Surrogate-model predictions

F-43m ZnTe(110) on Fm-3m BaF2(110) / estimated r2SCAN+rVV10 / work of separation 0.57 J/m²
P4/mmm MnPd(110) on P63/mmc Ru(10-11) / estimated r2SCAN+rVV10 / work of separation 4.14 J/m²
tetragonal Zr₃Si (100) on monoclinic Pd₇Se₂ (10-1) / estimated r2SCAN+rVV10 / work of separation 4.31 J/m²
tetragonal CoPt (001) on tetragonal Cu₂ZnGeSe₄ (001) / estimated r2SCAN+rVV10 (remark: this method failed a lab check: work of separation) / work of separation 2.34 J/m²
trigonal PtSe₂ (0001) on β′-TaRu (101) / estimated r2SCAN+rVV10 / work of separation 2.05 J/m²
tetragonal NbP (001) on orthorhombic PbBr₂ (001) / estimated r2SCAN+rVV10 (remark: this method failed a lab check: work of separation) / work of separation 1.53 J/m²
B2 TbMg (100) on tetragonal Zr₃Te (100) / estimated r2SCAN+rVV10 / work of separation 2.38 J/m²
orthorhombic Rb₂Se₃ (010) on cubic AlP (100) / estimated r2SCAN+rVV10 / work of separation 0.79 J/m²
I4/mcm TiSb2(112) on Cmc21 Zn2PN3(100) / estimated r2SCAN+rVV10 (remark: this method failed a lab check: work of separation) / work of separation 1.43 J/m²
tetragonal Ba₃In₂O₆ (001) on tetragonal Cu₂ZnSiTe₄ (001) / estimated r2SCAN+rVV10 / work of separation 0.75 J/m²
orthorhombic PdSi (111) on fcc Cu (100) / estimated r2SCAN+rVV10 / work of separation 2.97 J/m²
P63/mmc LiO(10-12) on I4/mmm Sr4P2O(001) / estimated r2SCAN+rVV10 / work of separation 1.34 J/m²